Surrogate-model predictions

Formula  Theory  Remark  Work of separation [J m-2]
I41md NbP(101) on Immm Na2PtO2(010)  surrogate r²SCAN+rVV10  this method failed a lab check: work of separation  1.32
cubic FeNi₃(100)/tetragonal Ta₂Si(101) stack  surrogate r²SCAN+rVV10  -  4.7
hexagonal YB₂(101̄1)/cubic LaSe(100) stack  surrogate r²SCAN+rVV10  -  1.31
monoclinic Pt₆Si₅(001)/cubic LiI(111) stack  surrogate r²SCAN+rVV10  this method failed a lab check: work of separation  0.63